Machine-learning estimates, not calculations

compound, method, remark, result
Pnma TiB(101) on Pmn21 AgCu2PS4(010), ML-r2SCAN+rVV10, this method failed a lab check: work of separation, ideal work of separation (W_sep) 3.3 J m⁻²
hexagonal Cr2AlC (10-10) grown on rhombohedral Sb (0001), ML-r2SCAN+rVV10, -, ideal work of separation (W_sep) 0.9 J m⁻²
cubic Ir (111) grown on tetragonal BaTiO3 (210), ML-r2SCAN+rVV10, this method failed a lab check: work of separation, ideal work of separation (W_sep) 1.6 J m⁻²
Pm-3m ZrRu(110) on Fm-3m YB12(110), ML-r2SCAN+rVV10, -, ideal work of separation (W_sep) 4.4 J m⁻²
Zn(0001) on B-ended TaB2(0001) (aluminium diboride structure), ML-r2SCAN+rVV10, "this method has passed no lab check, and failed one on pairs that react", separation work 1.6 J m⁻²
cubic Nb3Al2C (110) grown on cubic InP (110), ML-r2SCAN+rVV10, this method failed a lab check: work of separation, ideal work of separation (W_sep) 2.3 J m⁻²
cubic ZnSe (110) grown on orthorhombic Ge2ON2 (100), ML-r2SCAN+rVV10, -, ideal work of separation (W_sep) 1.7 J m⁻²
Ti (0001) on a TiAl-terminated Ti3AlC (001) (antiperovskite structure) substrate, ML-r2SCAN+rVV10, "this method has passed no lab check, and failed one on pairs that react", separation work 3.6 J m⁻²
face-centered cubic Au (111) grown on tetragonal MnPd (001), ML-r2SCAN+rVV10, -, ideal work of separation (W_sep) 3.2 J m⁻²
ε-Ni3N (10-11) grown on body-centered cubic W (100), ML-r2SCAN+rVV10, -, ideal work of separation (W_sep) 5.9 J m⁻²
tetragonal MoO2 (101) grown on tetragonal FePd (101), ML-r2SCAN+rVV10, -, ideal work of separation (W_sep) 2 J m⁻²
orthorhombic BaPd (010) grown on orthorhombic NiGe (101), ML-r2SCAN+rVV10, -, ideal work of separation (W_sep) 1.7 J m⁻²